Estimates for ideal, clean interfaces

compound & method & remark & work per unit area to separate the interface into two free surfaces [J m-2] \\
\hline
Pm-3m ScRh3(100) on I4/m Zr5Te4(110) & surrogate r2SCAN+rVV10 & - & 2.7 \\
GaP (100) covered by TbTe (100) & surrogate r2SCAN+rVV10 & this method failed a lab check: work of separation & 1.1 \\
LaSn3 (111) covered by V2GaC (0001) & surrogate r2SCAN+rVV10 & - & 3.2 \\
SiO2 (101) [P41212] covered by Pd5B2 (100) & surrogate r2SCAN+rVV10 & this method failed a lab check: work of separation & 2.3 \\